Estimates for ideal, clean interfaces

| crystal | functional | remark | work of separation W_sep [J m-2] |
|---|---|---|---|
| hexagonal Nb2GaC(0001) on a C15 HfMo2(110) substrate | ML-predicted r2SCAN+rVV10 | - | 4.73 |
| antifluorite Na2Te(110) on a tetragonal Cu2ZnGeS4(110) substrate | ML-predicted r2SCAN+rVV10 | - | 0.66 |
| fcc Al(100) on a hexagonal Zr(0001) substrate | ML-predicted r2SCAN+rVV10 | - | 3.56 |
| cubic Sc3InN(111) on a β-W(111) substrate | ML-predicted r2SCAN+rVV10 | - | 4.07 |
| chalcopyrite MgGeP2(001) on a cubic CaSe(100) substrate | ML-predicted r2SCAN+rVV10 | - | 0.61 |
| hexagonal WN(10-10) on a cubic CeO2(110) substrate | ML-predicted r2SCAN+rVV10 | this method failed a lab check: work of separation | 0.71 |
| hcp Os(10-10) on a hexagonal SrAgP(10-10) substrate | ML-predicted r2SCAN+rVV10 | this method failed a lab check: work of separation | 2.45 |
| R-3m Bi2Te3(0001) on F-43m BN(111)A | ML-predicted r2SCAN+rVV10 | - | 0.34 |
| rhombohedral Ti5Al2C3(0001) on a L12 HfIr3(110) substrate | ML-predicted r2SCAN+rVV10 | - | 5.98 |
| tetragonal MnIr(112) on a hexagonal AlN(11-20) substrate | ML-predicted r2SCAN+rVV10 | this method failed a lab check: work of separation | 2.34 |
| rock-salt TbTe(100) on a C49 ZrSi2(021) substrate | ML-predicted r2SCAN+rVV10 | - | 1.21 |
| Cmcm CaAg(111) on Fd-3m Ge(110) | ML-predicted r2SCAN+rVV10 | this method failed a lab check: work of separation | 1.93 |